| Crystal | Symmetry | Theory | Reflectance at 550 nm [%] |
|---|---|---|---|
| orthorhombic Y₂Mn₃Al₃Cu₄ | Imm2 | ML-r2SCAN | 52.4 |
| tetragonal CaHfSc₄Al₁₂ | P4₂/mcm | ML-r2SCAN | 56.6 |
| tetragonal V₄Nb₄Rh | I4/mmm | ML-r2SCAN | 62.5 |
| tetragonal PtPd₂Mg₅ | I4/mmm | ML-r2SCAN | 67.5 |
| rhombohedral Sc₄Rh₂WAg | R-3m | ML-r2SCAN | 47.1 |
| hexagonal Mn₃ZnN₂ | P6₃/mmc | ML-r2SCAN | 49.4 |
| tetragonal Sr₂Ag₄Sb₃Sn | P-4m2 | ML-r2SCAN+rVV10 | 38.5 |
| cubic GaTiIrCu | F-43m | ML-r2SCAN | 51.4 |